Output of a DFT surrogate for real and hypothetical materials (not calculations)

Formula, Space group, Case, Method, Valence band maximum below the vacuum level [eV]
CsBaCrH6, No. 156, "(11-20) facet, from the bulk band edges", ML-HSE, 5.30
Sr2SiO3F2, I4/m, "(100) surface, from the bulk band edges", ML-HSE, 6.76
Ba3Ra3Ti4Mo2O18, No. 194, "(11-22) facet, from the bulk band edges", ML-r2SCAN+U, 3.67
Cs4PoS, P4/mmm, "(103) surface, from the bulk band edges", ML-HSE, 3.20
LiClO3, No. 33, "(100) facet, from the bulk band edges", ML-HSE, 8.53
KMo2O2Cl7, C2/c, "(111) surface, from the bulk band edges", ML-r2SCAN+U+rVV10, 7.34
Sr4BaTe5, No. 139, "(112) facet, from the bulk band edges", ML-r2SCAN+rVV10, 4.64
SnI2O6F2, No. 4, "(101) facet, from the bulk band edges", ML-r2SCAN+rVV10, 8.30
RbOsH2Br8, No. 2, "(110) facet, from the bulk band edges", ML-r2SCAN+rVV10, 6.59
KTlSiTeS2, No. 12, "(101) facet, from the bulk band edges", ML-r²SCAN, 4.71
Sb2O2(SO3), No. 39, "(010) facet, from the bulk band edges", ML-r²SCAN, 6.77
SbTe8As7S24, No. 14, "(010) facet, from the bulk band edges", ML-r2SCAN+rVV10, 5.61